Estimates for ideal, clean interfaces

With ML-predicted r²SCAN+rVV10, we obtain for Cmc21 Al4CO4(010) on Pbcn Rh2S3(100) a work of separation of 0.9 J/m².
Calculations on the P4/mmm CoPt(001)/Cmc2_1 Ca3Ti2O7(100) interface with ML-predicted r²SCAN+rVV10 (remark: this method failed a lab check: work of separation) yield a work of separation of 1.1 J/m².